Surrogate-model predictions

monoclinic HfO₂, complex formed by a Be interstitial defect and a substitutional Ca impurity at the Hf site | ML-hybrid DFT (HSE06) | binding energy of the complex (Ca(Hf)⁰ + Beᵢ²⁺ → (Ca(Hf)–Beᵢ)²⁺, energy released on pairing): 0.34 eV